compound & space group & system & theory & remark & result \\
\hline
monoclinic Lu4 Mn1 S7 (001) & C2/m & from the bulk band edges & ML-r²SCAN & - & VBM depth below vacuum 5.53 eV \\
hexagonal Al2 Mg3 Rh1 Y3 (10$\bar{1}$0) & P$\bar{6}$2m & - & an ML model of the study of adsorption in HSE06 (starting from r2SCAN's structures) & - & energy of adsorption of CH$_3$ from the Heyd–Scuseria–Ernzerhof (HSE06) functional -0.02 eV \\
melt-quenched amorphous Ga–As–Te–Se (7 at.% Ga, 35 at.% As, 17 at.% Te and 41 at.% Se) & - & - & ML-r2SCAN+D3 & a learned potential made the glass & formation energy per atom -0.07 eV/atom \\
Ca8Al2Bi & C2/m & - & ML-r²SCAN & - & ΔE$_f$ -0.31 eV/atom \\
NaTlAgCl3 & P21/m & - & ML-r2SCAN+rVV10 & - & effective mass of holes 2.69 m_e \\
tetragonal Cu$_2$CdSiTe$_4$(001)/orthorhombic CsS(101) stack, coincidence cell 2 & - & - & ML-r2SCAN+rVV10 with HSE06 band edges & - & ΔE$_v$ (film relative to the substrate) 0.53 eV \\
tetragonal Cd1 Cu2 Se4 Si1 & I$\bar{4}$2m & temperature: 300 & ML-r²SCAN & - & mean κ$_{lat}$ at 300 K with no phonon–isotope scattering (r2SCAN phonon BTE) 3.5 W m-1 K-1 \\
Co3Al on amorphous Al2O3 & - & - & ML-r²SCAN & a learned potential made the glass & unrelaxed work of adhesion 1.70 J m⁻² \\
Sb(0001) on GaPO4(01−12) (berlinite structure) & - & - & ML-r2SCAN+rVV10 with HSE06 band edges & - & n-SBH 2.20 eV \\
cubic CoGa(110) deposited on hexagonal MoSe$_2$(0001) & - & - & ML-r2SCAN+rVV10 & this method failed a lab check & work of separation per unit area 0.70 J m⁻² \\
Ag2VO2(AsO4) & P-1 & Cl on O's site & ML-r2SCAN with HSE06 band edges & further charges may be stable & (0/+1) CTL above the VBM 1.67 eV \\
triclinic Ba1 Ca1 O28 Si8 Ta4 & P1 & - & ML-HSE06 & - & predicted band gap 5.77 eV \\
tetragonal K1 Mo2 O8 Sm1 & I$\bar{4}$ & point defect Nb$_\text{Mo}$, at the chemical potential limit most favorable to the defect & ML-r2SCAN with HSE06 band edges & further charges may be stable & formation energy (E$_F$ = E$_g$/2) 1.53 eV \\
monoclinic Ge1 Na4 O3 & Cc & - & ML-HSE06 & - & electronic dielectric constant 3.02 \\
Tl(0001) on a KCl(001) substrate & - & - & ML-r2SCAN+rVV10 & this method failed a lab check & interface separation energy 0.24 J m⁻² \\
TiNbV2O9I & P4/n & - & ML-HSE06 & - & predicted band gap 1.77 eV \\
cubic scandium monoarsenide & F$\bar{4}$3m & point defect Zr$_\text{Sc}$ & ML-DD-RSH-CAM & further charges may be stable & (0/+1) CTL above the VBM 2.11 eV \\
tetragonal Ag1 As1 Ba1 Se4 Si1 & I$\bar{4}$ & - & ML-r²SCAN & - & shear elastic modulus 13.1 GPa \\
melt-quenched amorphous Al$_{0.71}$La$_{0.22}$Ti$_{0.07}$O$_x$ & - & - & ML-r2SCAN with HSE06's shift & a learned potential made the glass; this method failed a lab check & predicted Tauc gap 4.69 eV \\
cubic Bi6 Mg4 O13 & I$\bar{4}$3m & temperature: 300 & ML-r²SCAN & - & mean κ$_{lat}$ at 300 K with no phonon–isotope scattering (r2SCAN phonon BTE) 2.10 W m-1 K-1 \\
ZrCuInGa & Pmmm & - & ML-r²SCAN & - & bulk modulus 112 GPa \\
tetragonal Al9 Ni4 Y2 Zr5 & P4/nmm & - & ML-r²SCAN & - & predicted band gap 0.00 eV \\
In$_{0.8125}$Al$_{0.1875}$P/In$_{0.375}$Al$_{0.625}$As$_{0.9375}$Sb$_{0.0625}$ heterojunction on InP(001) & - & - & ML-HSE06 + spin-orbit coupling & this method failed a lab check & ΔE$_c$ (second layer relative to the first layer) 0.11 eV \\
HfV in contact with a-ZrO$_2$, with 2 interfacial O atoms per nm² & - & - & ML-r²SCAN & a learned potential made the glass & unrelaxed work of adhesion 4.27 J m⁻² \\